Crystal, Space group, Case, Theory, Remark, Result
Bi3 Ca12 P4 S9 Sb3, C2/c, I_{S} defect, ML-r2SCAN with HSE06 band edges, further charges may be stable, ε(+/0) − Ev 1.04 eV
aluminum ruthenium arsenide AlRuAs2, P21/m, -, ML-r²SCAN, -, modulus of elasticity in shear 54 GPa
tungsten molybdenum sulfide WMoS8, Pc, -, ML-r2SCAN+rVV10, -, static dielectric constant κ 7.5
Ge1 Ni5 Sb1, P4/mmm, -, ML-r2SCAN+rVV10, -, modulus of elasticity in shear 64 GPa
film of SrZrO3(100) [Pm-3m] on NaF(100) [Fm-3m], -, -, ML-r2SCAN+rVV10 with HSE06 band edges, -, hole barrier from the film into the substrate 3.22 eV
"Pb3Co gate on a-HfO2, with 4.5 O/nm² at the interface", -, -, ML-r²SCAN, a learned potential made the glass; this method failed a lab check, effective work function 4.70 eV
Cu1 P1 S2, Pnma, P_{S} defect, ML-HSE06, further charges may be stable, ε(0/−) − Ev 0.70 eV
intermetallic HfNbZn2In, Amm2, "zinc diffusing interstitially, path: the easiest", ML-r2SCAN on a learned potential's paths, -, diffusion energy barrier 0.29 eV